Estimated by a model fitted to DFT

crystal & symmetry & system & method & remark & result \\
\hline
alpha-Al2O3 & R-3c & nearest-neighbour configuration of a single F interstitial and Y occupying one Al site & ML-estimated HSE06 & shallow levels aren't counted & energy of the +1/0 transition above the valence band top 0.77 eV \\
tetragonal ZrO2 & - & Ta_Zr-V_Zr pair, q = -3 & ML-r2SCAN & - & kinetic barrier to long-range diffusion 3.6 eV \\
In2O3 & Ia-3 & Pd_i with charge 0, bixbyite & ML-estimated r2SCAN & - & long-range migration barrier 0.87 eV \\
hexagonal La2O3 & - & Li_i-Mn_i complex & ML-HSE06 & - & binding energy when E_F lies at mid-gap 0 eV \\
wurtzite ZnO & P63mc & Ge_Zn substitution next to a Sn atom occupying a Zn site & surrogate HSE06 & shallow levels aren't counted & ε(+4/+2) above the valence band maximum 1.4 eV \\
diamond cubic Si & Fd-3m & N on the Si sublattice in the first coordination shell of one Pd atom in place of a host Si atom & ML-HSE06 & - & binding energy (positive if they attract) (N_Si(0) + Pd_Si(0) → N_Si–Pd_Si(0)) 1.55 eV \\
C & Fd-3m & Ga on C's site next to interstitial Cu & surrogate HSE06 & - & binding energy for Ga_C(-1) + Cu_i(+1) → Ga_C–Cu_i(0) 1.64 eV \\
germanium & - & Sb_Ge–V_Ge pair in charge state 0 & surrogate HSE06 & - & migration barrier 0.9 eV \\
wurtzite GaN & - & As_int in the +1 charge state & ML-predicted r2SCAN & - & hopping barrier for long-range diffusion 0.96 eV \\
crystalline InGaZnO4, with Ga and Zn ordered in rows & - & one Si atom in place of a host Ga atom adjacent to one Na atom in place of a host In atom & ML-HSE06 & - & complex binding energy, Na_In(0) + Si_Ga(+1) → Na_In–Si_Ga(+1) 0.32 eV \\
2H-MoS2 & P63/mmc & O on S's site next to interstitial C & estimated HSE06 & - & energy released by the reaction O_S(0) + C_i(+2) → O_S–C_i(+2) 0.93 eV \\
beta-Si3N4 & - & Al_Si-O_i complex & ML-HSE06 & - & energy lowering upon pairing, Al_Si(-1) + O_i(0) → Al_Si–O_i(-1) 0.37 eV \\
zinc-blende InP & - & vacancy-assisted Sr on In sites (with V_In), q = -4 & estimated r2SCAN & - & kinetic barrier to long-range diffusion 2 eV \\
sinoite (Si2N2O) & - & nearest-neighbor pair of I replacing an O atom and C substituting for O & surrogate HSE06 & - & neutral-state association energy 3.37 eV \\
4H-SiC & P63mc & As on Si's site next to interstitial vanadium (V, which isn't a vacancy) & estimated HSE06 & - & E$_{bind}$ (As$_{\mathrm{Si}}^{•}$ + vanadium$_{\mathrm{i}}^{•}$ → (As$_{\mathrm{Si}}$-vanadium$_{\mathrm{i}}$)$^{••}$, positive if bound) -0.25 eV \\
Y2O3 & Ia-3 & Na migration by the interstitial mechanism, bixbyite, charge +1 & ML-predicted r2SCAN & - & activation energy for migration 1.33 eV \\
zinc-blende ZnS & - & C on the S sublattice and a single Ag atom replacing Zn on neighbouring sites & ML-predicted HSE06 & - & fixed-charge binding energy (q = +2) 1.31 eV \\
monoclinic HfO2 & P21/c & nearest-neighbor pair of a C atom at an interstitial site and Si on the Hf site & ML-HSE06 & shallow levels aren't counted & CBM-referenced depth of ε(+4/+2) 3.09 eV \\
rutile GeO2 & P42/mnm & substitutional P on the Ge site paired with the Ba_Ge substitutional defect at nearest-neighbour distance & ML-predicted HSE06 & shallow levels aren't counted & transition level for 0/-1 relative to the VBM 1.45 eV \\
cassiterite (SnO2) & - & Hf substituting for Sn immediately neighbouring an extra C atom between lattice sites & ML-estimated HSE06 & - & pair binding energy at total charge +2 0.47 eV \\
tetragonal HfSiO4 & I41/amd, No. 141 & pair made of interstitial vanadium and the Si vacancy & ML-HSE06 hybrid DFT & shallow levels aren't counted & transition level above valence band (+3/+2) 0.34 eV \\
HfZrO4 & Pc & Li_Zr-Sr_Hf complex, an ordered alloy & ML-predicted HSE06 & - & energy lowering upon pairing, Li_Zr(0) + Sr_Hf(0) → Li_Zr–Sr_Hf(0) 1.65 eV \\
YOF & - & interstitial Mn atoms in charge state +3, rhombohedral & ML-predicted r2SCAN & - & migration barrier 2.08 eV \\
cubic BN & - & Ga-on-B substitution next to the F-on-N substitution & surrogate HSE06 & shallow levels aren't counted & ε(+2/+1) referenced to the valence band edge 2.77 eV \\
wurtzite AlN & - & Y_Al-O_i complex & surrogate HSE06 & - & binding energy (positive if they attract) (Y_Al(0) + O_i(+1) → Y_Al–O_i(+1)) 0.58 eV \\
zircon, ZrSiO4 & - & carbon substituting for oxygen paired with tellurium in place of one oxygen atom & ML-HSE06 & shallow levels aren't counted & transition level above valence band (+2/+1) 2.99 eV \\
rutile TiO2 & - & nearest-neighbor pair of Mn in place of one Ti atom and Mg substituting for Ti & estimated HSE06 & shallow levels aren't counted & -2/-3 level below the conduction band minimum 1.45 eV \\
beta-Ga2O3 & - & first-neighbour pair formed by substitutional Mo on the Ga site and Al substituting for Ga & ML-estimated HSE06 & shallow levels aren't counted & thermodynamic +2/+1 level above the valence band 2.04 eV \\
ZnSe & F-43m & Ga in interstitial configuration [+3], zinc-blende & estimated r2SCAN & - & migration barrier 1.2 eV \\
GaSb-I & - & C_Ga-N_Sb pair & surrogate HSE06 & shallow levels aren't counted & thermodynamic charge transition level (0/-1) from the valence band 0.4 eV \\
Al & Fm-3m & F on Al moving with a neighbouring V_Al, fcc & ML-predicted r2SCAN & - & migration barrier 0.89 eV \\